Calculated results with some random noise added

wurtzite GaN, In_Ga-H_i pair by approximate HSE06 -> neutral binding energy 0.75 eV
4H-silicon carbide, complex of P at the Si position and vanadium at the Si position by approximate DFT-HSE06 -> transition level above valence band (+2/+1) 0.8 eV
α-Al2O3, lanthanum in place of one aluminum atom paired with a H_i interstitial by approximate HSE06 -> fixed-charge binding energy (q = -1) 0.32 eV
ZrSiO4 [I41/amd], P migration by the interstitial mechanism, zircon-type, charge +5 by approximate r2SCAN (remark: r2SCAN's barrier changed by -0.30 eV from the smaller supercell to the larger, so it may not be converged in the cell's size; In r2SCAN a form with the displaced host atom further from the guest, or the host further rearranged, lies up to 0.6 eV below the lowest compact form) -> hopping barrier for long-range diffusion (along [0 0 1]) 1.07 eV
monoclinic ZrO2 [P21/c], Ti_Zr substitution by approximate HSE06 -> +1/0 thermodynamic level below the CBM 4.79 eV
α-quartz SiO2, first-neighbour pair formed by a single H interstitial and C at a site normally held by Si by approximate HSE06 -> binding energy for C_Si(0) + H_i(+1) → C_Si–H_i(+1) 1.03 eV
β-Si3N4, one P atom in place of a host Si atom paired with the O_i defect at nearest-neighbour distance by approximate HSE06 -> energy released by the reaction P_Si(+1) + O_i(0) → P_Si–O_i(+1) 0.29 eV
HfZrO4 [Pc], Fe migration by the interstitial mechanism, ordered ferroelectric, charge 0, unpaired electrons: 2 by approximate r2SCAN -> migration barrier (along [1 0 0]) 1.92 eV
zinc-blende GaAs [F-43m], As substituting for Ga next to S replacing an As atom by approximate HSE06 (remark: at or just beyond a band edge in HSE06) -> transition level above valence band (+1/-1) 1.26 eV
Sc2O3, vacancy-assisted C on O sites (with V_O), q = 0, bixbyite by approximate r2SCAN -> migration barrier (in all three dimensions) 2.29 eV
zinc-blende BAs, substitutional Si on the B site adjacent to a single As atom replacing B by approximate HSE06 -> thermodynamic +3/+2 level above the valence band 0.4 eV
InGaAs2 [P-4m2], +2 state of S_As bound to a nearest-neighbour As vacancy, ordered zinc-blende by approximate r2SCAN (remark: The search reached its limit of time before it had tried every likely hop, so a lower path is likelier than usual; The guest and the vacancy have formal charges of one sign, so they may repel, and be kept together only by the definition) -> migration enthalpy (along [0 1 0]) 2.14 eV
SnO [P4/nmm], Mg in interstitial configuration in charge state +2, tetragonal by approximate HSE06 (remark: r2SCAN's barrier changed by +0.50 eV from the smaller supercell to the larger, so it may not be converged in the cell's size) -> hopping barrier for long-range diffusion (in all three dimensions) 1.2 eV
monoclinic HfO2 [P21/c], complex of the S_O substitutional defect and the La-on-Hf substitution at nearest-neighbour separation by approximate HSE06 (remark: a level of La_Hf–S_O may be missing) -> pair binding energy (La_Hf(-1) + S_O(0) → La_Hf–S_O(-1)) 0.82 eV
zinc-blende InP [F-43m], Zn on In's site next to interstitial H by approximate HSE06 -> charge-neutral pair binding energy 2.12 eV
β-Ga2O3, oxygen vacancy beside a magnesium atom occupying a gallium site by approximate HSE06 -> binding energy with pair and constituents neutral 1.91 eV
2H-AlN, V_Al vacancy beside Ge substituting for Al by approximate HSE06 (remark: v_Al can rearrange into a lower defect) -> binding energy with pair and constituents neutral 3.98 eV
InGaZnO4 [P2/m], In vacancy adjacent to an extra H atom between lattice sites, an ordered alloy by approximate HSE06 (remark: the host may rearrange around v_In–H_i(+1)) -> transition level below conduction band (+1/-1) 1.66 eV
bixbyite In2O3 [Ia-3], first-neighbour pair formed by Ti on the In sublattice and a vacancy on the In sublattice by approximate HSE06 -> charge-neutral pair binding energy 1.44 eV
silicon, Au on Si's site next to P on Si's site by approximate HSE06 -> binding energy for E_F pinned at mid-gap 1.18 eV
ZnTe [F-43m], Na_Zn bound to a nearest-neighbour Zn vacancy carrying total charge -3, zinc-blende by approximate r2SCAN (remark: The guest and the vacancy have formal charges of one sign, so they may repel, and be kept together only by the definition; In r2SCAN a form with the empty site further from the guest, or the host further rearranged, lies up to 0.2 eV below the lowest compact form) -> long-range migration barrier (in all three dimensions) 0.57 eV
bulk 2H-MoS2, nitrogen on the sulfur site next to niobium at a molybdenum site by approximate HSE06 -> binding energy in the neutral charge state 0.06 eV
SnO2 [P42/mnm], migration of interstitial Mo, rutile, charge +3, unpaired electrons: 3 by approximate r2SCAN (remark: At the lowest form or the saddle a carrier is only weakly bound, and spreads over much of the supercell; If the spin changes on the way, to 1 unpaired electrons, the barrier in r2SCAN could be as low as 1.38 eV; If the spin changes on the way, to 1 unpaired electrons, the barrier in HSE06 could be as low as 1.51 eV) -> hopping barrier for long-range diffusion (along [1 0 0]) 1.32 eV
bulk 2H-WSe2, single N atom replacing Se in the first coordination shell of the V_W defect by approximate HSE06 -> -1/-2 thermodynamic level (from VBM) 1.69 eV